Within ML-r2SCAN meta-GGA, AgGaZr (Cmme) is found to have a plasmonic quality −ε1/ε2 at 633 nm of 0.03. Within ML-HSE06 hybrid DFT, CoGaLi2O4 (P2_1) is found to have a net moment of 0.000 μB per atom. Within ML-r2SCAN + spin-orbit coupling, Ag5B5Mg2Se15Zn3 (Pc) is found to have a conduction spin splitting coefficient α of 0.0790 eV Å. PSeS glass (atomic ratio P:Se:S = 11:47:42) was studied in ML-r2SCAN+rVV10 (remark: a learned potential made the glass), where its mean coordination equals 2.1. Within ML-r2SCAN meta-GGA, AlGe3Rh6Si (P-6m2) is found to have a resistivity times mean free path of 19.8 ×10⁻¹⁶ Ω m². Cr2MgC (P63/mmc) was studied in ML-r2SCAN meta-GGA, where its magnetisation equals 0.004 T. GaHfNi3Pt3Ru2 (R3m) was studied in ML-r2SCAN meta-GGA, where its lowest plasmon equals 16.7 eV. CeK2N2 (P-3m1) (T = 300 K) was studied in ML-r2SCAN meta-GGA, where its lattice thermal conductivity equals 4.5 W/(m K). Within ML-r2SCAN + spin-orbit coupling, C4H12BrAs (P63mc) is found to have a conduction spin splitting of 0.0 meV. Within ML-r2SCAN+rVV10, GaRu2Ti (I4/mmm) is found to have a volume of 13.8 Å³ per atom. Ge2PSe3Y6 (C2/m) was studied in ML-r2SCAN+rVV10, where its absorption of a small sphere in water (700 to 1350 nm) equals 6.14 μm²/μm³. CeGe3La (I4mm) was studied in ML-r2SCAN meta-GGA, where its resistivity times mean free path along best axis equals 23.1 ×10⁻¹⁶ Ω m².